Formula; Method; Remark; Work of separation [J/m²]
Ru (101̄1) (P6₃/mmc) on top of Sc₂C (0001) (P3̄m1), lattice match 2; ML-r2SCAN+rVV10; this method failed a lab check; 4.2
Pa-3 MgSe2(110) on R-3m SrNiF6(11-20); ML-r2SCAN+rVV10; this method failed a lab check; 1.5
TlI (001) (Cmcm) on top of TlBr (110) (Pm3̄m); ML-r2SCAN+rVV10; this method failed a lab check; 0.4
CoGa (111) (Pm3̄m) on top of La₂O₂S (011̄1) (P3̄m1); ML-r2SCAN+rVV10; this method failed a lab check; 1.6
CdSe (110) (F4̄3m) on top of CrB₄ (001) (Pnnm); ML-r2SCAN+rVV10; this method failed a lab check; 1.4
Sn (100) (I4₁/amd) on top of Ba₂SnO₄ (001) (I4/mmm); ML-r2SCAN+rVV10; this method failed a lab check; 0.6
Ag (110) (Fm3̄m) on top of Cu₂SiS₃ (010) (Cc); ML-r2SCAN+rVV10; this method failed a lab check; 1.1
P-3m1 SrMg2As2(0001) on Fm-3m KCl(100); ML-r2SCAN+rVV10; this method failed a lab check; 0.4
RbF (100) (Fm3̄m) on top of Bi₂Al₄O₉ (010) (Pbam); ML-r2SCAN+rVV10; this method failed a lab check; 0.3
CoSi (100) (P2₁3) on top of Pt (111) (Fm3̄m); ML-r2SCAN+rVV10; this method failed a lab check; 4.0
Zr₃AlN (001) (Cmcm) on top of Sr₂Nb₅O₉ (001) (P4/mmm), lattice match 2; ML-r2SCAN+rVV10; this method failed a lab check; 2.1
WN (101̄0) (P6̄m2) on top of RbCaF₃ (100) (Pm3̄m); ML-r2SCAN+rVV10; this method failed a lab check; 0.7